formula  space group  system  method  remark  result
interface between Co<sub>3</sub>Y and a-HfO<sub>2</sub>  -  -  ML-DFT (r2SCAN)  a learned potential made the glass  unrelaxed work of adhesion 3.1 J m-2
yttrium oxide sulfide (Y<sub>2</sub>O<sub>2</sub>S)  P-3m1, no. 164  substitutional Cr impurity at the Y site  ML-hybrid DFT (HSE06)  further charges may be stable  (+/0) donor level above the valence band 1.0 eV